Predictions of a model fitted to DFT for materials that may not exist (not first-principles results):

ML-DFT (r2SCAN) gives the Li_Ti–Ti_Li double antisite in Cs₂Li₂TiO₄ (P1̄) (charge: 0) a formation energy of a pair of neighbouring anti-site defects of 1.75 eV.

ML-r2SCAN+rVV10 with HSE06 band edges predicts that the V₃B₂ (100)/tetragonal PbTiO₃ (100) interface (remark: this method failed a lab check) has an electron injection barrier of 0.38 eV.

ML-hybrid DFT (HSE06) predicts that O vacancy in HfPd2SeS4O4 (Imma) (remark: further charges may be stable) has a charge-state transition level (+/0) referenced to the VBM of 0.58 eV.

ML-DFT (r2SCAN) gives NaMnV₃CuO₁₁ (P1̄) (remark: without LO-TO splitting) a maximum zone-center phonon frequency (no LO-TO splitting) of 975 cm-1.

ML-r2SCAN+rVV10 gives non-crystalline Al-Si-Ti-La-O (cation ratio Al:Si:Ti:La = 46:38:10:6) (remark: a learned potential made the glass) a density of 3.06 g/cc.

ML-DFT (r2SCAN) gives Y₂GaAu₆ (P3̄m1) an intraband plasma frequency of 4.78 eV.

ML-r2SCAN+rVV10 gives non-crystalline C:H (55 at.% H, mass density 2.018 g cm⁻³) (remark: a learned potential made the glass) a formation energy E_f of 0.09 eV atom⁻¹.

ML-DFT (r2SCAN) predicts that Zr₆H₆C₂N (P4̄) has an E_f of -0.89 eV atom⁻¹.